ML-hybrid DFT (HSE06) gives a Si_Cd center in Cd2HgS3 (space group Cc) (remark: further charges may be stable) a trap level E_t − E_v (+1/0) of 1.50 eV. ML-r2SCAN with HSE06 band edges gives a V_Ba center in Ti3Ba6Te2O18 (space group Immm) (remark: further charges may be stable) a trap level E_t − E_v (+1/0) of 0.66 eV. ML-hybrid DFT (HSE06) predicts that a Ti_S center in TiLi2S3 (space group P-1) (remark: further charges may be stable) has a trap level E_t − E_v (+1/0) of 1.60 eV. ML-DD-RSH-CAM gives a Sn_i center in SnCa2O4 (space group Pbam) (remark: further charges may be stable) a trap level E_t − E_v (+1/0) of 4.77 eV. ML-DD-RSH-CAM predicts that an O_i center in CrY6O12 (space group R-3) (remark: further charges may be stable) has a trap level E_t − E_v (+1/0) of 1.49 eV. ML-DD-RSH-CAM predicts that a Cl_S center in IrS2 (space group Pnma) (remark: further charges may be stable) has a trap level E_t − E_v (+1/0) of 0.96 eV. ML-hybrid DFT (HSE06) predicts that a N_O center in HfMg2O4 (space group C2/m) (remark: further charges may be stable) has a trap level E_t − E_v (+1/0) of 0.97 eV. ML-hybrid DFT (HSE06) predicts that a Si_Sb center in BaSb2B2O7 (space group R32) (remark: further charges may be stable) has a trap level E_t − E_v (+1/0) of 2.12 eV. ML-r2SCAN with HSE06 band edges gives a Pt_i center in ZnCO3 (space group R-3c) (remark: further charges may be stable) a trap level E_t − E_v (+1/0) of 3.11 eV. ML-DD-RSH-CAM predicts that an In_Cd center in ZnCdS2 (space group P-4m2) (remark: further charges may be stable) has a trap level E_t − E_v (+1/0) of 3.16 eV. ML-hybrid DFT (HSE06) predicts that an As_i center in In2AsP (space group I-42d) (remark: further charges may be stable) has a trap level E_t − E_v (+1/0) of 0.85 eV. ML-DD-RSH-CAM predicts that a Nb_Te center in TeSeO4 (space group Cc) (remark: further charges may be stable) has a trap level E_t − E_v (+1/0) of 3.19 eV. ML-r2SCAN with HSE06 band edges gives Se on Cl's site in Y3O4Cl (space group Cmcm) (remark: further charges may be stable) a trap level E_t − E_v (+1/0) of 0.85 eV. ML-r2SCAN with HSE06 band edges gives a Zn_Nb center in NbON (space group P2_1/c) (remark: further charges may be stable) a trap level E_t − E_v (+1/0) of 0.59 eV. ML-hybrid DFT (HSE06) gives Ta vacancy in BiTaO4 (space group I41/a) (remark: further charges may be stable) a trap level E_t − E_v (+1/0) of 0.90 eV. ML-hybrid DFT (HSE06) predicts that a Ni_Co center in GaCoLa3S7 (space group P6_3) (remark: further charges may be stable) has a trap level E_t − E_v (+1/0) of 0.34 eV.